Learned estimates of DFT results (not simulated directly)

Formula; Theory; Remark; Static dielectric constant
melt-quenched amorphous Te-Al-Si-O (cation ratio Te:Al:Si = 66:19:15); ML-DFT (r2SCAN); a learned potential made the glass; 13.8
amorphous Zn70Al30 oxide; ML-DFT (r2SCAN); a learned potential made the glass; 10.8
melt-quenched amorphous Hf-doped Ta2O5 (4 cation % Hf); ML-DFT (r2SCAN); a learned potential made the glass; 19.2
melt-quenched amorphous germanium-tellurium-sulfur (29 at.% Ge, 14 at.% Te and 57 at.% S); ML-DFT (r2SCAN); a learned potential made the glass; 7.7
amorphous La58Si37Hf5 oxide; ML-DFT (r2SCAN); a learned potential made the glass; 16.8
melt-quenched amorphous Ba-Nb-Hf-O (cation ratio Ba:Nb:Hf = 64:28:8); ML-DFT (r2SCAN); a learned potential made the glass; 15.5
melt-quenched amorphous Si:H (21 at.% H, mass density 2.319 g cm⁻³); ML-DFT (r2SCAN); a learned potential made the glass; 15.3
melt-quenched amorphous Zr-Hf-Al-Ta-O (cation ratio Zr:Hf:Al:Ta = 46:25:15:14); ML-DFT (r2SCAN); a learned potential made the glass; 19.8
amorphous In75Ge18Ga7 oxide; ML-DFT (r2SCAN); a learned potential made the glass; 14.6
melt-quenched amorphous Nb-Hf-O (cation ratio Nb:Hf = 62:38); ML-DFT (r2SCAN); a learned potential made the glass; 20.4
melt-quenched amorphous La/Ta-doped HfO2 (16 cation % La and 8 cation % Ta); ML-DFT (r2SCAN); a learned potential made the glass; 20.3
amorphous Y44Nb43Si13 oxide; ML-DFT (r2SCAN); a learned potential made the glass; 18.4
melt-quenched amorphous germanium-silicon-selenium (22 at.% Ge, 30 at.% Si and 48 at.% Se); ML-DFT (r2SCAN); a learned potential made the glass; 10.8
melt-quenched amorphous gallium-antimony-tellurium-sulfur (24 at.% Ga, 38 at.% Sb, 17 at.% Te and 21 at.% S); ML-DFT (r2SCAN); a learned potential made the glass; 25.9
melt-quenched amorphous indium-germanium-selenium (10 at.% In, 61 at.% Ge and 29 at.% Se); ML-DFT (r2SCAN); a learned potential made the glass; 24.4
amorphous Ti49Mo27La24 oxide; ML-DFT (r2SCAN); a learned potential made the glass; 23.5
melt-quenched amorphous germanium-phosphorus-tellurium-selenium (11 at.% Ge, 16 at.% P, 49 at.% Te and 24 at.% Se); ML-DFT (r2SCAN); a learned potential made the glass; 20.0
amorphous La58Al30P12 oxynitride with 35% N; ML-DFT (r2SCAN); a learned potential made the glass; 20.8
melt-quenched amorphous arsenic-antimony-selenium (66 at.% As, 8 at.% Sb and 26 at.% Se); ML-DFT (r2SCAN); a learned potential made the glass; 16.5
melt-quenched amorphous Al-Hf-La-Si-O (cation ratio Al:Hf:La:Si = 53:27:14:6); ML-DFT (r2SCAN); a learned potential made the glass; 13.4
amorphous W82Si18 oxide; ML-DFT (r2SCAN); a learned potential made the glass; 9.7
melt-quenched amorphous Zr-doped La2O3 (18 cation % Zr); ML-DFT (r2SCAN); a learned potential made the glass; 26.5
amorphous Al85Ge15 oxide; ML-DFT (r2SCAN); a learned potential made the glass; 8.8
melt-quenched amorphous Si14.4Al12.8B12.8O45.6N14.4; ML-DFT (r2SCAN); a learned potential made the glass; 5.78
melt-quenched amorphous Ba37.1B15.1O23.9N23.9; ML-DFT (r2SCAN); a learned potential made the glass; 16.1
melt-quenched amorphous Hf-Pb-Si-O (cation ratio Hf:Pb:Si = 42:40:18); ML-DFT (r2SCAN); a learned potential made the glass; 17.3
amorphous Hf53La32Ti15 oxide; ML-DFT (r2SCAN); a learned potential made the glass; 21.9
amorphous Bi86W14 oxide; ML-DFT (r2SCAN); a learned potential made the glass; 26.2
melt-quenched amorphous Al-doped Ta2O5 (12 cation % Al); ML-DFT (r2SCAN); a learned potential made the glass; 16.6
melt-quenched amorphous Ti-Bi-Al-O (cation ratio Ti:Bi:Al = 52:40:8); ML-DFT (r2SCAN); a learned potential made the glass; 28.1
amorphous Si50B28Fe22 oxide; ML-DFT (r2SCAN); a learned potential made the glass; 4.75
melt-quenched amorphous Si-Y-O (cation ratio Si:Y = 59:41); ML-DFT (r2SCAN); a learned potential made the glass; 9.3